ML-r2SCAN+rVV10 with HSE06 band edges gives Cmc21 HfGeTe4(010) on Pm-3m BaSnO3(100) a valence band offset of HfGeTe4 with respect to BaSnO3 of 1.97 eV.
ML-r2SCAN+rVV10 with HSE06 band edges gives the cubic MgSe2(110)/eulytite-type Bi4Ge3O12(110) heterojunction a valence band offset of MgSe2 with respect to Bi4Ge3O12 of 1.77 eV.
ML-r2SCAN+rVV10 with HSE06 band edges predicts that the tetragonal ZnSiAs2(110)/cubic Ge(110) heterojunction has a valence band offset of ZnSiAs2 with respect to Ge of -0.76 eV.
ML-r2SCAN+rVV10 with HSE06 band edges gives the trigonal HfS2(0001)/orthorhombic SrSi6N8(110) heterojunction a valence band offset of HfS2 with respect to SrSi6N8 of 0.13 eV.
ML-r2SCAN+rVV10 with HSE06 band edges gives the cubic CaF2(110)/tetragonal Ba2ZrO4(001) heterojunction, lattice match 2 a valence band offset of CaF2 with respect to Ba2ZrO4 of -3.68 eV.
ML-r2SCAN+rVV10 with HSE06 band edges predicts that the tetragonal Cu2CdSnS4(001)/rhombohedral CdCN2(11-20) heterojunction has a valence band offset of Cu2CdSnS4 with respect to CdCN2 of 0.38 eV.
ML-r2SCAN+rVV10 with HSE06 band edges predicts that the 6H SiC(0001)A/C-type Lu2O3(110) heterojunction has a valence band offset of SiC with respect to Lu2O3 of 2.59 eV.
ML-r2SCAN+rVV10 with HSE06 band edges predicts that the orthorhombic antiperovskite Ba3GeO(010)/cubic Ge(100) heterojunction, lattice match 3 has a valence band offset of Ba3GeO with respect to Ge of -0.16 eV.
ML-r2SCAN+rVV10 with HSE06 band edges gives the rock-salt KF(100)/zircon-type TaBO4(110) heterojunction a valence band offset of KF with respect to TaBO4 of -0.77 eV.
ML-r2SCAN+rVV10 with HSE06 band edges predicts that the hexagonal BeO(10-10)/tetragonal Sr3SiO5(110) heterojunction has a valence band offset of BeO with respect to Sr3SiO5 of -2.54 eV.
ML-r2SCAN+rVV10 with HSE06 band edges predicts that the tetragonal Sr2TiO4(001)/cubic PbTiO3(100) heterojunction has a valence band offset of Sr2TiO4 with respect to PbTiO3 of -0.93 eV.
ML-r2SCAN+rVV10 with HSE06 band edges predicts that the matlockite-type PbBrF(001)/trigonal MgI2(0001) heterojunction has a valence band offset of PbBrF with respect to MgI2 of -0.92 eV.
ML-r2SCAN+rVV10 with HSE06 band edges gives the rhombohedral RbErO2(10-14)/cubic SiGe(110) heterojunction (remark: 4f levels left out) a valence band offset of RbErO2 with respect to SiGe of -2.68 eV.
ML-r2SCAN+rVV10 with HSE06 band edges predicts that the orthorhombic AgCu2PS4(010)/trigonal CaMg2Bi2(10-11) heterojunction has a valence band offset of AgCu2PS4 with respect to CaMg2Bi2 of -2.15 eV.
ML-r2SCAN+rVV10 with HSE06 band edges predicts that the tetragonal MgF2(100)/orthorhombic OsP2(101) heterojunction has a valence band offset of MgF2 with respect to OsP2 of -5.94 eV.
ML-r2SCAN+rVV10 with HSE06 band edges predicts that P-4m2 InGaSb2(100) [zincblende (110)] on P63/mmc WS2(0001) has a valence band offset of InGaSb2 with respect to WS2 of 0.87 eV.